Predictions of a model fitted to DFT for known or invented materials (not first-principles results):

With ML-r2SCAN, we obtain for Mg₆Sr₂RhPt (space group C2, no. 5) a light transmittance τ_v of a 10 nm layer of 37.4 %. With ML-r2SCAN, we obtain for Ta₂GeGa (space group P6₃/mmc, no. 194) a light transmittance τ_v of a 10 nm layer of 23.7 %. With ML-r2SCAN, we obtain for NiCo2Pt (space group I-4m2) a light transmittance τ_v of a 10 nm layer of 15.9 %. With ML-r2SCAN, we obtain for Nb₄Cr₃Pt (space group P4/mmm, no. 123) a light transmittance τ_v of a 10 nm layer of 12.7 %. With ML-r2SCAN, we obtain for HfTiCuSi (space group P4mm) a light transmittance τ_v of a 10 nm layer of 28.2 %. With ML-r2SCAN, we obtain for FeTa₂Al (space group P4/mmm, no. 123) a light transmittance τ_v of a 10 nm layer of 20.0 %. Calculations on ScOsSb₂ (space group Pnma, no. 62) with ML-r2SCAN yield a light transmittance τ_v of a 10 nm layer of 24.8 %. Calculations on Ta3Ni4Ge2Si2 (space group Immm) with ML-r2SCAN yield a light transmittance τ_v of a 10 nm layer of 22.1 %. Calculations on LaYSn₂Al₂ (space group P3̄m1, no. 164) with ML-r2SCAN yield a light transmittance τ_v of a 10 nm layer of 25.2 %. Calculations on Y8AgB8Au3 (space group Cmmm) with ML-r2SCAN yield a light transmittance τ_v of a 10 nm layer of 36.8 %. With ML-r2SCAN, we obtain for TiMn₂NbC₄ (space group P2/m, no. 10) a light transmittance τ_v of a 10 nm layer of 21.9 %. Calculations on Sc₆SiSb₂Rh₃Au₃₂ (space group P6₃/mmc, no. 194) with ML-r2SCAN yield a light transmittance τ_v of a 10 nm layer of 25.6 %. Calculations on Mg5Ag4Au (space group P4/mmm) with ML-r2SCAN yield a light transmittance τ_v of a 10 nm layer of 21.2 %. With ML-r2SCAN, we obtain for GaPdGeAl (space group P3̄m1, no. 164) a light transmittance τ_v of a 10 nm layer of 15.3 %. With ML-r2SCAN, we obtain for Sr₂Rh₃PdSn₄ (space group P4̄m2, no. 115) a light transmittance τ_v of a 10 nm layer of 42.7 %. With ML-r2SCAN, we obtain for Er6Zn25Mo4Pb5 (space group Pmm2) a light transmittance τ_v of a 10 nm layer of 17.8 %.